# Learned estimates of DFT results for possibly hypothetical materials (not simulated directly)

Calculations on Mn3V36Tc7Ir4 (I-4) with ML-r²SCAN yield a density of states at the Fermi energy of 0.661 per eV per atom.
With ML-r²SCAN, we obtain for Gd5Y5C2O8 (C2/m) an average imaginary part of the interband relative permittivity (800–2500 nm) of 19.4.
With ML-r²SCAN, we obtain for CsRbAu4P2 (I-4m2) an estimated volume deformation potential of the minimum direct band gap of 1.87 eV.
Calculations on Rb2SeBr6 (Cmm2) with ML-r2SCAN and r2SCAN+rVV10 yield a R (below E_g) of 0.131.
Calculations on Ru3Cr8Zr3Hf4 (R3m, No. 160) with ML-r²SCAN yield a Poisson's ratio σ of 0.268.
With ML-r²SCAN, we obtain for MgCuBi (F-43m) an interband contribution to ε_2 at 2 eV of 15.2.
Calculations on CuTi2S4 (R-3m) with ML-r²SCAN yield a minimum principal-axis bare plasma energy ħω_p,min of 1.25 eV.
With ML-r²SCAN, we obtain for a-Ni0.39Ti0.23B0.38 (remark: a learned potential made the glass) a mean coordination number of 11.3.